Estimated by a model fitted to DFT

{"compound": "orthorhombic Zr2Se(110) with an orthorhombic Co2Si(100) overlayer", "method": "ML-r²SCAN+rVV10", "interface separation energy [J/m^2]": 4.5}
{"compound": "4H-CdBr2(0001) with a SiC(111)B (F-43m) overlayer", "method": "ML-r²SCAN+rVV10", "interface separation energy [J/m^2]": 0.4}
{"compound": "rhombohedral NaTlO2(10-14) with a hexagonal YCu5(10-10) overlayer", "method": "ML-r²SCAN+rVV10", "remark": "this method failed a lab check: work of separation", "interface separation energy [J/m^2]": 3.53}
{"compound": "tetragonal Zr5Te4(110) with a fcc Pd(111) overlayer", "method": "ML-r²SCAN+rVV10", "interface separation energy [J/m^2]": 2.53}
{"compound": "Ca(111)/KCl(110) interface", "method": "ML-r²SCAN+rVV10", "remark": "this method failed a lab check: a work of adhesion's change between two substrates", "work of interfacial separation per unit area [J/m^2]": 0.47}
{"compound": "α-BaCu2S2(001) with a fcc Rh(111) overlayer", "method": "ML-r²SCAN+rVV10", "remark": "this method failed a lab check: work of separation", "interface separation energy [J/m^2]": 2.67}
{"compound": "Fm-3m VN(100) on I4/mmm Na4OI2(001)", "method": "ML-r²SCAN+rVV10", "remark": "this method failed a lab check: work of separation", "interface separation energy [J/m^2]": 0.26}
{"compound": "orthorhombic Si2N2O(110) with a rhombohedral CaCN2(01-12) overlayer", "method": "ML-r²SCAN+rVV10", "interface separation energy [J/m^2]": 1.63}
{"compound": "fcc Co(100) with a cubic LuS(100) overlayer", "method": "ML-r²SCAN+rVV10", "interface separation energy [J/m^2]": 2.19}
{"compound": "P4/mmm TaRu(111) on R-3m CdCl2(0001)", "method": "ML-r²SCAN+rVV10", "remark": "this method failed a lab check: work of separation", "interface separation energy [J/m^2]": 0.66}
{"compound": "P4132 Ta3Al2C(110) on P21/m MoTe2(001)", "method": "ML-r²SCAN+rVV10", "interface separation energy [J/m^2]": 1.22}
{"compound": "rocksaline MgMoN2(0001) with a rhombohedral MnTiO3(0001) overlayer", "method": "ML-r²SCAN+rVV10", "interface separation energy [J/m^2]": 2.91}